Estimated by a model fitted to DFT

surrogate HSE06 predicts that As substituting for C paired with Ti on the Si sublattice at nearest-neighbour distance in 4H-SiC (space group P63mc) (remark: shallow levels aren't counted) has a transition level above valence band (+1/0) of 2.34 eV.

ML-HSE06 gives a complex of an interstitial C atom and W at a site normally held by Hf at nearest-neighbour separation in monoclinic HfO2 (remark: shallow levels aren't counted) a (+5/+4) level measured from the valence band maximum of 2.16 eV.

ML-r2SCAN predicts that Mn_Ga bound to a nearest-neighbour Ga vacancy, q = -1 in β-Ga2O3 has a rate-limiting migration barrier of 2.41 eV.

ML-HSE06 predicts that the Cl_Si-Cr_i complex in diamond cubic Si has a defect-pair binding energy for Cl_Si(0) + Cr_i(0) → Cl_Si–Cr_i(0) of 1.61 eV.